Compound & Symmetry & Functional & Bulk elastic modulus [GPa] \\
\hline
C₈H₁₅N₃O₃S & P1 & ML-r²SCAN+rVV10 & 15 \\
Cs₂CoSe₂ & I4₁/amd & ML-r²SCAN+rVV10 & 22 \\